Machine-learning estimates, not calculations

Cmcm ZrSi2(001) on Ibam V6Si5(110) / ML-predicted r²SCAN+rVV10 / work of separation W_sep 3.04 J/m^2
I4/mcm Ta2Ni(110) on I4/mmm Li2CN2(101) / ML-predicted r²SCAN+rVV10 (remark: this method failed a lab check: work of separation) / work of separation W_sep 1.3 J/m^2
Na(100) (Im-3m)/Fe(110) (Im-3m) interface / ML-predicted r²SCAN+rVV10 / work of separation W_sep 1.4 J/m^2
Mg(10-11) (P6_3/mmc)/TiTc(100) (Pm-3m) interface / ML-predicted r²SCAN+rVV10 / work of separation W_sep 3.14 J/m^2